Estimated by a model fitted to DFT

[estimated HSE06] monoclinic hafnium oxide [P21/c], interstitial O neighboring the Ni interstitial (O_i–Ni_i) (remark: shallow levels aren't counted): transition level above valence band (-1/-2) = 3.76 eV
[ML-predicted r²SCAN] MgO [Fm-3m], Br migration by the vacancy mechanism, rock-salt, on O's site, paired with a vacancy of O, charge +3: migration barrier = 2.63 eV